{"formula": "In", "sg": "Fm-3m", "case": "(110) surface", "xc": "ML-r2SCAN", "vacuum work function [eV]": 3.95}
{"formula": "LaSn3 on H-terminated diamond(001)", "xc": "ML-r2SCAN with HSE06 band edges", "remark": "this method failed a lab check", "Ec − EF at the interface [eV]": 4.30}
{"formula": "Ru2P on InAs(001)", "xc": "ML-r2SCAN with HSE06 band edges", "remark": "this method failed a lab check", "Ec − EF at the interface [eV]": -0.38}
{"formula": "Fe7(GeO4)6", "sg": "P-1", "xc": "ML-r2SCAN+U", "rigidity modulus [GPa]": 78}
{"formula": "CsLi2(SH)3", "sg": "P21/m", "xc": "ML-r2SCANh", "remark": "without LO-TO splitting", "highest phonon wavenumber at q = 0 (without LO–TO splitting) [1/cm]": 2794}
{"formula": "AlP6N11", "sg": "C2/m", "case": "temperature: 300", "xc": "ML-r2SCAN+rVV10", "Tr(κL)/3 of the isotopically pure material at 300 K (BTE, r2SCAN functional) [W/(m K)]": 26.8}
{"formula": "palladium diarsenide (111) on top of zinc fluoride (101)", "xc": "ML-r2SCAN+rVV10 with HSE06 band edges", "remark": "this method failed a lab check", "Ec − EF at the interface [eV]": 1.68}
{"formula": "Ba0.5Sr0.5TiO3/Na0.5Ag0.5TaO3 heterojunction grown on NdScO3(001)", "xc": "an ML model of a dielectric-dependent hybrid + spin-orbit coupling", "remark": "this method failed a lab check", "CBO (Na0.5Ag0.5TaO3 relative to Ba0.5Sr0.5TiO3) [eV]": 0.33}